Surrogate-model predictions

With surrogate hybrid DFT (HSE06), we obtain for Nb on Ga's site next to interstitial F in wurtzite GaN in P63mc a binding energy of the complex for neutral defects (> 0 is attractive) of 3.02 eV.

With surrogate hybrid DFT (HSE06), we obtain for a nearest-neighbor Ni_i–Mg_Hf pair in monoclinic hafnium oxide in P2_1/c a binding energy of the complex for E_F at the CBM (> 0 is attractive) of 0.24 eV.

Calculations on a nearest-neighbor F_i–Zn_Al pair in α-alumina in R-3c with ML-estimated hybrid DFT (HSE06) yield a binding energy of the complex for Zn_Al (q = -1) + F_i (q = -1) → (Zn_Al–F_i) (q = -2) (> 0 is attractive) of -0.23 eV.

With estimated hybrid DFT (HSE06), we obtain for a nearest-neighbor Ni_i–Li_i pair in diamond cubic silicon in Fd-3m a binding energy of the complex for E_F at the CBM (> 0 is attractive) of 0.08 eV.

Calculations on interstitial Ru (Ru_i) diffusion in SiC (silicon carbide) in P6_3mc (4H, q = +1) with ML-predicted DFT (r2SCAN) yield a migration barrier of 2.57 eV.

With ML-predicted hybrid DFT (HSE06), we obtain for a nearest-neighbor Sb_Zn–Ga_Zn pair in B4 zinc oxide a binding energy of the complex for E_F at the VBM (> 0 is attractive) of -1.29 eV.

Calculations on C on O's site next to Te on O's site in alpha-quartz SiO2 in P3221 with estimated hybrid DFT (HSE06) yield a binding energy of the complex for C_O (q = -2) + Te_O (q = 0) → (C_O–Te_O) (q = -2) (> 0 is attractive) of 1.56 eV.

Calculations on a nearest-neighbor Na_i–S_O pair in beta-gallium oxide in C2/m with ML-hybrid DFT (HSE06) (remark: shallow levels aren't counted) yield a transition level (5+/3+) above E_v of 0.88 eV.

With ML-estimated hybrid DFT (HSE06), we obtain for Lu on Al's site next to Ti on Al's site in wurtzite AlN in P63mc a binding energy of the complex for Lu_Al (q = 0) + Ti_Al (q = +1) → (Lu_Al–Ti_Al) (q = +1) (> 0 is attractive) of 0.09 eV.

Calculations on a nearest-neighbor H_i–S_O pair in ordered Hf0.5Zr0.5O2 in Pc (modeled as an ordered alloy) with ML-predicted hybrid DFT (HSE06) yield a binding energy of the complex for S_O (q = 0) + H_i (q = +1) → (S_O–H_i) (q = +1) (> 0 is attractive) of 0.28 eV.

Calculations on interstitial Hf (Hf_i) diffusion in Y2O3 (yttrium oxide) in Ia-3 (bixbyite, q = +4) with ML-predicted DFT (r2SCAN) yield a migration barrier of 2.07 eV.

Calculations on a nearest-neighbor Si_W–O_Se pair in 2H-tungsten diselenide with ML-predicted hybrid DFT (HSE06) (remark: shallow levels aren't counted) yield an acceptor level (0/-) above E_v of 0.39 eV.

Calculations on a nearest-neighbor N_As–Ag_Ga pair in zinc blende gallium arsenide with ML-predicted hybrid DFT (HSE06) yield a binding energy of the complex for Ag_Ga (q = 0) + N_As (q = 0) → (Ag_Ga–N_As) (q = 0) (> 0 is attractive) of 0.47 eV.

Calculations on a nearest-neighbor C_i–C_i pair in A-type lanthanum oxide with ML-hybrid DFT (HSE06) (remark: shallow levels aren't counted) yield a transition level (2+/0) below E_c of 2.38 eV.

With ML-predicted hybrid DFT (HSE06), we obtain for a nearest-neighbor S_Si–Ag_Ge pair in zinc blende Si0.5Ge0.5 (modeled as an ordered alloy) a binding energy of the complex for E_F at the CBM (> 0 is attractive) of 1.49 eV.

With ML-hybrid DFT (HSE06), we obtain for P on In's site next to interstitial O in bixbyite In2O3 in Ia-3 (remark: shallow levels aren't counted) a transition level (2+/0) above E_v of 1.71 eV.

With surrogate hybrid DFT (HSE06), we obtain for Ba on In's site next to interstitial F in zinc-blende InP in F-43m a binding energy of the complex for Ba_In (q = 0) + F_i (q = -1) → (Ba_In–F_i) (q = -1) (> 0 is attractive) of 0.7 eV.

With ML-estimated hybrid DFT (HSE06), we obtain for a nearest-neighbor Ni_i–Li_i pair in baddeleyite (zirconia) a binding energy of the complex for E_F at midgap (> 0 is attractive) of -0.08 eV.

Calculations on Re on Ga's site next to Sn on Zn's site in InGaZnO4 in P2/m (an ordered alloy) with estimated hybrid DFT (HSE06) yield a binding energy of the complex for neutral defects (> 0 is attractive) of 0.2 eV.

With ML-hybrid DFT (HSE06), we obtain for a nearest-neighbor Mo_Sr–La_Sr pair in tetragonal strontium titanate in I4/mcm (remark: shallow levels aren't counted) a transition level (4+/3+) below E_c of 1.83 eV.

With estimated hybrid DFT (HSE06), we obtain for B on Mo's site next to Cl on S's site in 2H-MoS2 in P63/mmc a binding energy of the complex for neutral defects (> 0 is attractive) of 1.85 eV.

Calculations on a defect pair of a Re dopant on a Sn site and a F dopant on an O site in cassiterite (SnO<sub>2</sub>) with estimated hybrid DFT (HSE06) (remark: shallow levels aren't counted) yield a transition level (4+/3+) above E_v of 1.34 eV.